Surrogate-model predictions

An interstitial H atom and one Li atom in an interstitial position side by side in α-quartz SiO2 was studied in ML-predicted HSE06, where its complex binding energy, H_i(+1) + Li_i(+1) → H_i–Li_i(+2) equals -1.15 eV. Vacancy-assisted Cl on Si sites (with V_Si) [+1] in SiC (3C) was studied in ML-estimated r2SCAN, where its migration barrier equals 5.3 eV. Within surrogate HSE06, an interstitial Li atom in the first coordination shell of a vacancy on the Hf sublattice in HfZrO4 in Pc (an ordered alloy) (remark: shallow levels aren't counted) is found to have a ε(0/-1) referenced to the valence band edge of 1.5 eV. Within ML-estimated HSE06, a single Ca atom replacing Al and F at an interstitial site side by side in alpha-Al2O3 in R-3c (remark: shallow levels aren't counted) is found to have a +1/0 level relative to the VBM of 0.57 eV.